# Surrogate-model predictions for known or invented materials (not simulated directly)

We ran ML-BEEF-vdW, on RPBE's structures on a (111)-oriented SiTi surface (Cmcm) and found that its adsorption energy of O by BEEF-vdW is -1.35 eV.

We ran ML-r2SCAN+rVV10 on P$_{4}$Sr$_{3}$Ta (Pnma) and found that its estimated band gap is 0.00 eV.

We ran ML-r2SCAN on PdZn$_{8}$Zr$_{3}$ (R3m) and found that its formation energy is -0.36 eV/atom.

When a-P$_{0.6}$Ti$_{0.4}$O$_{1.7}$ on GaN is calculated with ML-r2SCAN with hybrid band edges (remark: a learned potential made the glass; this method failed a lab check), the electron barrier is 2.03 eV.

We ran ML-r2SCAN+rVV10 on amorphous tin aluminum oxide (Al/(Sn+Al) = 0.17) (remark: a learned potential made the glass) and found that its Young's modulus is 136 GPa.

When amorphous Si52La28Y16Ti4 oxynitride with 31% N is calculated with ML-r2SCAN (remark: a learned potential made the glass), the formation energy is -2.71 eV/atom.

We ran ML-r2SCAN with HSE06 band edges on LaIr2 on ZnSe(001) (remark: this method failed a lab check) and found that its electron barrier is 0.64 eV.

When (Pm,Ti)O$_{x}$-inserted amorphous SiO$_{2}$/HfO$_{2}$ (inserted cations: 75% Pm, 25% Ti) is calculated with ML-r2SCAN (remark: a learned potential made the glass; this method failed a lab check; the HfO2 is largely crystalline), the threshold shift is -0.407 V.

When As$_{2}$CoMn$_{2}$ (Ibam) is calculated with ML-r2SCAN, the plasma frequency is 1.96 eV.

We ran ML-r2SCAN on K$_{2}$Li$_{2}$Se$_{5}$Zn$_{3}$ (Pm) and found that its electronic permittivity by r2SCAN is 4.84.

When BiMg2SbS4 (Pmn21) is calculated with ML-r2SCAN+rVV10, the bulk modulus is 41.0 GPa.

We ran an ML model of a dielectric-dependent hybrid with spin–orbit coupling on the LaInO$_{3}$/Y$_{0.5}$La$_{0.5}$ScO$_{3}$ heterojunction on a (001) Sr$_{0.5}$Pb$_{0.5}$HfO$_{3}$ substrate (remark: this method failed a lab check) and found that its electron barrier from the first layer into the second is 1.14 eV.

We ran ML-r2SCAN+rVV10 on amorphous yttrium titanium silicon oxide (Ti/(Y+Ti+Si) = 0.39, Si/(Y+Ti+Si) = 0.2) (remark: a learned potential made the glass) and found that its formation energy is -3.49 eV/atom.

We ran ML-HSE06 on a-SiTaAlON (20.7 at.% Si, 11.9 at.% Ta, 2.5 at.% Al, 44.8 at.% O and 20.1 at.% N) (remark: a learned potential made the glass) and found that its estimated gap with tail states is 3.40 eV.

We ran ML-HSE06 on a (001)-oriented weberite-type Gd$_{3}$NbO$_{7}$ surface (Cmcm) (from the bulk band edges) and found that its ionization energy is 5.75 eV.

When B$_{2}$Ni$_{3}$Ru (C2/m) is calculated with ML-r2SCAN, quasi-harmonic to first order, the mean linear thermal expansion at 300 K by r2SCAN is 8.8 10⁻⁶/K.